Predictions of a model fitted to DFT (not calculations).

1. Sb44As42Si14 glass: an ML model of a learned potential ρ_mass 5.15 g cm⁻³
2. SrO-Ta2O5-La2O3 glass (25.5 mol% Ta2O5 and 8.7 mol% La2O3, balance SrO): an ML model of a learned potential ρ_mass 5.76 g cm⁻³